the junction between AlₓGa₁₋ₓAs (x = 0.1875) and InₓAl₁₋ₓAs (x = 0.25), coherently strained to (001)-oriented GaAs was studied in ML-HSE06 + SOC (remark: this method failed a lab check), where its conduction band offset (second layer relative to the first layer) equals 0.0 eV.

the junction between In₀.₁₂₅Al₀.₆₂₅Ga₀.₂₅N and In₀.₁₈₇₅Al₀.₅Ga₀.₃₁₂₅N, coherently strained to (10−10)-oriented Al₀.₅Ga₀.₅N was studied in ML-HSE06 + SOC (remark: this method failed a lab check), where its conduction band offset (second layer relative to the first layer) equals -0.3 eV.

Within ML-HSE06 + SOC, the junction between GaAs₁₋ₓPₓ (x = 0.375) and GaAs₁₋ₓSbₓ (x = 0.125), coherently strained to (001)-oriented AlP (remark: this method failed a lab check) is found to have a conduction band offset (second layer relative to the first layer) of -0.2 eV.

Within ML-HSE06 + SOC, the junction between InₓAl₁₋ₓP (x = 0.1875) and AlAs₁₋ₓPₓ (x = 0.75), coherently strained to (110)-oriented GaAs (remark: this method failed a lab check) is found to have a conduction band offset (second layer relative to the first layer) of -0.1 eV.

Within ML-HSE06 + SOC, the junction between AlₓGa₁₋ₓP (x = 0.75) and InₓGa₁₋ₓP (x = 0.5), coherently strained to (001)-oriented GaAs (remark: this method failed a lab check) is found to have a conduction band offset (second layer relative to the first layer) of 0.4 eV.

the junction between InAs₁₋ₓSbₓ (x = 0.0625) and AlAs₁₋ₓSbₓ (x = 0.5), coherently strained to (001)-oriented InP was studied in ML-HSE06 + SOC (remark: this method failed a lab check), where its conduction band offset (second layer relative to the first layer) equals 1.1 eV.

In0.4375Ga0.5625P/Si0.15625Ge0.84375 on GaAs(110) was studied in ML-HSE06 + SOC (remark: this method failed a lab check), where its conduction band offset (second layer relative to the first layer) equals -0.2 eV.

the junction between MgS and Al₀.₇₅Ga₀.₂₅As₀.₃₇₅Sb₀.₆₂₅, coherently strained to (001)-oriented AlAs₀.₆₂₅Sb₀.₃₇₅ was studied in ML-HSE06 + SOC (remark: this method failed a lab check), where its conduction band offset (second layer relative to the first layer) equals 0.0 eV.

the junction between InAs₁₋ₓSbₓ (x = 0.125) and AlₓGa₁₋ₓSb (x = 0.6875), coherently strained to (001)-oriented GaSb was studied in ML-HSE06 + SOC (remark: this method failed a lab check), where its conduction band offset (second layer relative to the first layer) equals 1.4 eV.

the junction between GaAs₁₋ₓSbₓ (x = 0.5) and Al₀.₆₈₇₅Ga₀.₃₁₂₅As₀.₆₈₇₅Sb₀.₃₁₂₅, coherently strained to (001)-oriented GaAs was studied in ML-HSE06 + SOC (remark: this method failed a lab check), where its conduction band offset (second layer relative to the first layer) equals 0.0 eV.

the junction between Al₀.₇₅Ga₀.₂₅As₀.₆₈₇₅Sb₀.₃₁₂₅ and In₀.₈₇₅Al₀.₁₂₅As₀.₅₆₂₅P₀.₄₃₇₅, coherently strained to (001)-oriented InP was studied in ML-HSE06 + SOC (remark: this method failed a lab check), where its conduction band offset (second layer relative to the first layer) equals -0.7 eV.

the junction between ZnSe₁₋ₓTeₓ (x = 0.3125) and ZnS₁₋ₓSeₓ (x = 0.25), coherently strained to (001)-oriented GaAs was studied in ML-HSE06 + SOC (remark: this method failed a lab check), where its conduction band offset (second layer relative to the first layer) equals 0.0 eV.

the junction between GaAs and In₀.₈₁₂₅Al₀.₁₈₇₅As₀.₂₅P₀.₇₅, coherently strained to (001)-oriented AlAs₀.₃₇₅P₀.₆₂₅ was studied in ML-HSE06 + SOC (remark: this method failed a lab check), where its conduction band offset (second layer relative to the first layer) equals -0.1 eV.

Within ML-HSE06 + SOC, the junction between HgₓMg₁₋ₓSe (x = 0.625) and InₓAl₁₋ₓAs (x = 0.5), coherently strained to (110)-oriented MgS₀.₅Te₀.₅ (remark: this method failed a lab check) is found to have a conduction band offset (second layer relative to the first layer) of 0.6 eV.

InSb/In0.4375Ga0.5625As0.4375P0.5625 on GaAs(001) was studied in ML-HSE06 + SOC (remark: this method failed a lab check), where its conduction band offset (second layer relative to the first layer) equals 0.3 eV.

Within ML-HSE06 + SOC, InAs0.4375P0.5625/Cd0.625Mg0.375Se on MgS0.5Se0.5(001) (remark: this method failed a lab check) is found to have a conduction band offset (second layer relative to the first layer) of 0.2 eV.

In0.875Ga0.125As/Al0.5Ga0.5Sb on GaAs(001) was studied in ML-HSE06 + SOC (remark: this method failed a lab check), where its conduction band offset (second layer relative to the first layer) equals 0.6 eV.

Within ML-HSE06 + SOC, the junction between InₓGa₁₋ₓAs (x = 0.25) and GaAs₁₋ₓSbₓ (x = 0.25), coherently strained to (110)-oriented InP (remark: this method failed a lab check) is found to have a conduction band offset (second layer relative to the first layer) of 0.2 eV.

Within ML-HSE06 + SOC, Al0.1875Ga0.8125As/Al0.875Ga0.125As0.3125Sb0.6875 on InP(110) (remark: this method failed a lab check) is found to have a conduction band offset (second layer relative to the first layer) of 0.6 eV.

the junction between Si and Si₁₋ₓGeₓ (x = 0.1875), coherently strained to (110)-oriented Si₀.₂₅Ge₀.₇₅ was studied in ML-HSE06 + SOC (remark: this method failed a lab check), where its conduction band offset (second layer relative to the first layer) equals 0.1 eV.

Within ML-HSE06 + SOC, the junction between Si₁₋ₓGeₓ (x = 0.625) and Si₀.₇₈₁₂₅Ge₀.₁₂₅Sn₀.₀₉₃₇₅, coherently strained to (001)-oriented Si₀.₆₅₆₂₅Ge₀.₃₄₃₇₅ (remark: this method failed a lab check) is found to have a conduction band offset (second layer relative to the first layer) of -0.2 eV.

Within ML-HSE06 + SOC, the junction between Si₁₋ₓGeₓ (x = 0.75) and Si₁₋ₓGeₓ (x = 0.09375), coherently strained to (001)-oriented Si₀.₅Ge₀.₅ (remark: this method failed a lab check) is found to have a conduction band offset (second layer relative to the first layer) of -0.5 eV.

Within ML-HSE06 + SOC, the junction between InₓAl₁₋ₓP (x = 0.5625) and In₀.₃₁₂₅Ga₀.₆₈₇₅As₀.₇₅Sb₀.₂₅, coherently strained to (110)-oriented InP (remark: this method failed a lab check) is found to have a conduction band offset (second layer relative to the first layer) of -0.5 eV.

In0.4375Ga0.5625Sb/In0.125Al0.8125Ga0.0625Sb on MgS0.125Te0.875(001) was studied in ML-HSE06 + SOC (remark: this method failed a lab check), where its conduction band offset (second layer relative to the first layer) equals 0.7 eV.